Estimates from a network trained on simulations for known or invented materials

| crystal | space group | method | remark | result |
|---|---|---|---|---|
| LaRh2(110) on a Mg3Sb2(10-11) substrate | - | ML-r²SCAN+rVV10 with HSE06 band edges | this method failed a lab check | electron barrier height 0.2 eV |
| NiGe(001) on a CsPbF3(100) substrate | - | ML-r²SCAN+rVV10 with HSE06 band edges | this method failed a lab check | electron barrier height 1.4 eV |
| hexagonal Cl6LaNp | P-6, no. 174 | ML-r²SCAN+rVV10, quasi-harmonic to first order | - | r2SCAN-calculated average linear thermal expansivity at T = 300 K 18 10⁻⁶/K |
| monoclinic ordered ZrSe0.5S2.5 | Pm, no. 6 | ML-r²SCAN+rVV10 | without LO-TO splitting | highest-frequency Γ mode without LO–TO splitting 516 1/cm |
| tetragonal Hg3Re4Ti5 | P4/mmm, no. 123 | ML-r²SCAN+rVV10 | - | estimated band gap 0.0 eV |
| Fe(110) on SiC(10−10) (4H structure) | - | ML-r²SCAN+rVV10 | this method failed a lab check | reversible work per unit area to separate the interface into two free surfaces 3.7 J/m2 |
| tetragonal B6Ba5Ir6 | I4/mmm, no. 139 | ML-r²SCAN+rVV10 | - | ωp 1.9 eV |
| orthorhombic FeMnPd2 | Cmmm, no. 65 | ML-r2SCAN | - | ωp 4.4 eV |